Surrogate-model predictions

alpha-quartz SiO2, Sr-Al pair (Sr_Si–Al_Si) by estimated HSE06 → binding energy of the complex (Al_Si (q = 0) + Sr_Si (q = 0) ⇌ (Al_Si-Sr_Si) (q = 0), positive if bound) 1.96 eV
wurtzite GaN (P63mc), As on Ga's site next to Zr on Ga's site by estimated HSE06 → binding energy of the complex (neutral pair from neutral constituents, positive if bound) 0.47 eV